ML-r2SCAN+rVV10 gives 1L-phosphorene on a Bi(01-12) electrode an energy per unit area to separate the interface into unrelaxed slabs of 0.4 J/m2.

ML-r2SCAN+rVV10 predicts that 1L-SnS2 on a Sn(100) electrode has an energy per unit area to separate the interface into unrelaxed slabs of 0.4 J/m2.